Q: What does ML-DFT (r2SCAN) give for In<sub>2</sub>Ba<sub>3</sub>B<sub>4</sub>F<sub>20</sub> (P1, #1) (at T = 300 K)?
A: The isochoric heat capacity per unit volume is 2.09 MJ/(m³ K).

Task: estimate the ML-DFT (r2SCAN) result for WMg<sub>2</sub>H<sub>8</sub> (I-42m, #121) (at T = 300 K).
Answer: isochoric heat capacity per unit volume 2.10 MJ/(m³ K)

Q: What does ML-DFT (r2SCAN) give for ZrMnS<sub>3</sub> (C2/m, #12) (at T = 300 K)?
A: The isochoric heat capacity per unit volume is 1.81 MJ/(m³ K).

Q: What does ML-r2SCAN+rVV10 give for GeTeS<sub>2</sub> (P2<sub>1</sub>/m, #11) (at T = 300 K)?
A: The isochoric heat capacity per unit volume is 1.45 MJ/(m³ K).

Q: What does ML-r2SCAN+U give for Mg<sub>2</sub>YO<sub>5</sub> (Pbam, #55) (at T = 300 K)?
A: The isochoric heat capacity per unit volume is 2.87 MJ/(m³ K).

Task: estimate the ML-DFT (r2SCAN) result for BaCaGaF7 (P2/c) (at 300 K).
Answer: isochoric heat capacity per unit volume 2.56 MJ/(m³ K)

Task: estimate the ML-DFT (r2SCAN) result for In<sub>3</sub>Al<sub>2</sub>Sb<sub>4</sub>P (P2, #3) (at T = 300 K).
Answer: isochoric heat capacity per unit volume 1.27 MJ/(m³ K)

Task: estimate the ML-DFT (r2SCAN) result for Cs2BeHg2Te6 (R3m) (at 300 K).
Answer: isochoric heat capacity per unit volume 1.05 MJ/(m³ K)